Estimates for ideal, clean interfaces

interface between Na(110) and MgWO4(010) (wolframite structure) by estimated r²SCAN+rVV10 (remark: this method failed a lab check: a work of adhesion's change between two substrates) → reversible work per unit area to separate the interface into two free surfaces 0.56 J/m^2